Approximate values from a learned model for known or invented materials

* Ru(0001) on top of BAs(110): ML-r²SCAN+rVV10 with HSE06 band edges electron barrier 1.5 eV
* Mg3Ag (10-11) surface in P63cm, no. 185: ML-DFT-r2SCAN work function 3.7 eV
* 52.9Al2O3-31.9SiO2-15.1B2O3 glass (mol%): ML-DFT-r2SCAN (remark: a learned potential made the glass) static dielectric constant 6.5
* Sr2Ca2Cr3Ga3Cu2 (10-11) surface in P3m1, no. 156: ML-RPBE adsorption energy of O by RPBE -1.9 eV
* a-Al2O3 with a largely disordered AgAl overlayer: ML-DFT-r2SCAN (remark: a learned potential made the glass; this method failed a lab check) effective work function 3.7 eV
* Zn5B2O8 in C2/c: ML-DFT-r2SCAN bulk modulus 131 GPa
* TmMgScCS2 (11-20) surface in P3m1, no. 156, from the bulk band edges: ML-DFT-HSE06 (remark: 4f levels left out) ionization energy 4.2 eV
* Si0.8125Ge0.1875/Si0.84375Ge0.125Sn0.03125 on Si0.25Ge0.75(110): ML-HSE06 with spin–orbit coupling (remark: this method failed a lab check) electron barrier from the first layer into the second 0.0 eV
* BaGeO3 in P-1, no. 2, Sm_Ba center: ML-r²SCAN with HSE06 band edges (remark: further charges may be stable; 4f levels left out) transition level above valence band (0/-1) 4.3 eV
* CuZn2InS4 in I-42m, no. 121, Co_In center: an ML model of the study of a defect (r²SCAN, against HSE06's band edges) (remark: further charges may be stable) defect's formation energy in mid-gap, under the growth that favours it 0.2 eV
* Pb4GaSb3O13 in R3m, no. 160: ML-DFT-r2SCAN mean electron mass 0.3 m_e
* CaNH (010) surface in Cmcm, no. 63, from the bulk band edges: ML-DFT-HSE06 ionization energy 3.9 eV